Estimates, from a fitted model

Columns: ML-estimated thermal conductivity [W/(m K)]; ML-estimated highest phonon frequency [cm⁻¹]; ML-estimated average atomic volume [Å³/atom]; ML-estimated melting point [K]
Mg8Sb3Ge: 2.76 270 24.8 1308
Ba2AlCO3F5: 1.64 1400 13.97 1225
MgSbRu: 15.7 300 18.55 1505
PtGeTe: 5.8 230 20.4 1454
BaY0.08Gd0.92Mn2O5: 2.54 630 13.21 1924
GeAs3: 14.5 270 21.3 806
PdV2S6: 12.6 430 17.66 1201
PbCs4F6: 0.430 290 25.7 915
Hf2Yb2O7: 2.67 750 12.49 2603
VTeRh2Se6: 1.70 310 21.3 1151
CrTe3: 4.24 230 26.8 1044
Al2CdIn2SiAs6: 2.74 430 24.3 1245
SnSc4Te4: 1.64 240 27.3 1761
monoclinic AgAs2 [P2_1/c, no. 14]: 2.52 250 21.0 884
PbKF3: 1.10 350 19.56 883
F8InLi2Lu: 2.28 550 11.68 1149
Cd0.02Zn0.98GeAs2: 8.0 280 22.6 1095
Co3Hf3Sb4: 4.66 260 18.40 1764
Zn0.89Cd0.11Se: 4.83 230 23.3 1595
Li0.82Ag0.18InSe2: 2.18 340 25.2 1116
Mg2YbAs2: 3.57 270 23.1 1733
Bi4Cu12Te13: 0.97 180 24.8 917
AlBr7Cu2: 0.91 420 28.8 499
Sr2Fe0.97Te0.174Hf0.696O6: 2.75 760 12.60 1926